formula & method & remark & interface separation energy [J/m²] \\
\hline
hexagonal BeO(0001)B on top of tetragonal AgYTe$_2$(001) & ML-r2SCAN+rVV10 & this method failed a lab check & 0.80 \\
orthorhombic TiSi(001) on top of orthorhombic Sr$_2$Sn(001) & ML-r2SCAN+rVV10 & this method failed a lab check & 1.41 \\
hexagonal Cr$_2$AlC(0001) on top of TaN(11-20) [P-6m2] & ML-r2SCAN+rVV10 & this method failed a lab check & 4.80 \\
tetragonal MoO$_2$(001) on top of cubic BP(110) & ML-r2SCAN+rVV10 & this method failed a lab check & 2.03 \\
tetragonal NbAs(001) on top of cubic GaAs(100) & ML-r2SCAN+rVV10 & this method failed a lab check & 3.12 \\
monoclinic SrAl$_4$O$_7$(110) on top of hexagonal BaAgP(0001) & ML-r2SCAN+rVV10 & this method failed a lab check & 1.31 \\
R-3m CuInO2(01-12) on P21/m V2O5(001) & ML-r2SCAN+rVV10 & this method failed a lab check & 0.77 \\
marcasite-type OsSb$_2$(101) on top of tetragonal MgF$_2$(100), lattice match 3 & ML-r2SCAN+rVV10 & this method failed a lab check & 0.36 \\